# Values estimated by a neural network for possibly hypothetical materials (not calculations)

Sn3PS4F3 in R3, no. 146; ML-DFT (r2SCAN); highest zone-center longitudinal optical phonon frequency 589 cm⁻¹
Sr6MnLu(BO3)6 in P-1, no. 2; ML-r2SCAN+U; highest zone-center longitudinal optical phonon frequency 1416 cm⁻¹